ML-r²SCANh gives NbIn<sub>8</sub>Cu<sub>7</sub>Ag<sub>4</sub>S<sub>20</sub> (P2<sub>1</sub>/m) a predicted band gap of 0.9 eV.